Surrogate-model predictions (not first-principles results):

Calculations on the (011̄4) surface of Ra₃SrSn₂O₆ in P3̄m1, #164 with ML-r2SCAN+rVV10 yield a surface formation energy of 0.72 J/m².

With ML-r²SCAN, we obtain for the (100) surface of Zr4SiGe2 in P-1 a surface formation energy of 1.74 J/m².

Calculations on the (001) surface of Sm₂Zr₂O₇ in P2₁, #4 with ML-r²SCAN yield a surface formation energy of 1.25 J/m².

With ML-r2SCAN+rVV10, we obtain for the (210) surface of Rb2PoBr6 in I4/m a surface formation energy of 0.18 J/m².

Calculations on the (112̄2) surface of SmRh₂Zn₃ in P6/mmm, #191 with ML-r2SCAN+rVV10 yield a surface formation energy of 1.66 J/m².

Calculations on the (103) surface of Eu₃Ni₄B₄C₃ in I4/mmm, #139 with ML-r²SCAN yield a surface formation energy of 1.56 J/m².

With ML-r²SCAN, we obtain for the (001) surface of ScPtAl in Pnma, #62 a surface formation energy of 1.75 J/m².

With ML-r²SCAN, we obtain for the (100) surface of Pt₂RuGa in Pnma, #62 a surface formation energy of 1.74 J/m².

Calculations on the (0001) surface of ScTiFeNb₃GaAl in R3m, #160 with ML-r²SCAN yield a surface formation energy of 2.04 J/m².

With ML-r²SCAN, we obtain for the (101̄0) surface of Ta₅RhOs₂ in P3₁21, #152 a surface formation energy of 2.94 J/m².

Calculations on the (010) surface of ordered Mg₀.₅Cd₀.₅Nb₂O₆ in Cmmm, #65 with ML-r²SCAN yield a surface formation energy of 0.83 J/m².

With ML-r²SCAN, we obtain for the (101̄4) surface of ordered Sr₃Ta₀.₅Nb₁.₅ in R3̄c, #167 a surface formation energy of 0.50 J/m².

Calculations on the (110) surface of Ga₃Sn in Fm3̄m, #225 with ML-r²SCAN yield a surface formation energy of 0.36 J/m².

With ML-r²SCAN, we obtain for the (111̄) surface of KPb(CO₃)₂ in C2/c, #15 a surface formation energy of 0.22 J/m².

Calculations on the (112̄2) surface of MgNiSn in P6₃mc, #186 with ML-r²SCAN yield a surface formation energy of 1.02 J/m².

With ML-r²SCAN, we obtain for the (122) surface of IrAgZn₆ in Pmm2, #25 a surface formation energy of 1.10 J/m².

With ML-r2SCAN+rVV10, we obtain for the (10-11) surface of Ge2BiSe4 in R-3m a surface formation energy of 0.32 J/m².

Calculations on the (100) surface of Ca₉Y₃V₉Si₃C₄ in Fd3̄m, #227 with ML-r²SCAN yield a surface formation energy of 0.88 J/m².

With ML-r²SCAN, we obtain for the (112̄0) surface of Ga₇Al₈SbAs₁₆ in R3m, #160 a surface formation energy of 0.67 J/m².

With ML-r²SCAN, we obtain for the (101) surface of VFe₂Pd in P4/mmm, #123 a surface formation energy of 2.23 J/m².

With ML-r2SCAN+rVV10, we obtain for the (101̄) surface of Ge₂AsTe₄ in C2/m, #12 a surface formation energy of 0.28 J/m².

With ML-r²SCAN, we obtain for the (012) surface of YNiC in Pmmm a surface formation energy of 1.72 J/m².

With ML-r²SCAN, we obtain for the (110) surface of SrCrIn₅ in P4/mmm, #123 a surface formation energy of 0.71 J/m².

Calculations on the (100) surface of KBaBiCdO₆ in F4̄3m, #216 with ML-r2SCAN+rVV10 yield a surface formation energy of 0.84 J/m².

Calculations on the (101̄7) surface of CuC₅ in R3̄m, #166 with ML-LDA yield a surface formation energy of 1.00 J/m².

With ML-r2SCAN+rVV10, we obtain for the (101̄4) surface of Pt₄Ge₃As₂Te₃ in R3, #146 a surface formation energy of 1.27 J/m².

With ML-r²SCAN, we obtain for the (112̄1) surface of La₂Sn₇Ge₃P₂₁Ir₂₈ in P6̄m2, #187 a surface formation energy of 1.40 J/m².

Calculations on the (-111) surface of C24H22N4O6 in P-1 with ML-r2SCAN+rVV10 yield a surface formation energy of 0.15 J/m².

With ML-r2SCAN+U+rVV10, we obtain for the (011) surface of SrNi₂(PO₄)₂ in P2₁/c, #14 a surface formation energy of 0.93 J/m².

With ML-r²SCAN, we obtain for the (130) surface of Al2MnGa3 in Cmcm a surface formation energy of 0.95 J/m².

With ML-r²SCAN, we obtain for the (0001) surface of Y₄Ir₂Ag in R3̄m, #166 a surface formation energy of 0.97 J/m².

Calculations on the (012) surface of Si₄Pt₈Au₁₂O₉ in Immm, #71 with ML-r²SCAN yield a surface formation energy of 0.91 J/m².